These calculated values have been blurred a little, so none is exact

approximate HSE06 predicts that the nearest-neighbour pair of one C atom in place of a host O atom and Ta occupying one Hf site in monoclinic HfO2 has an energy lowering upon pairing, C_O(-2) + Ta_Hf(+1) → C_O–Ta_Hf(-1) of 1.62 eV.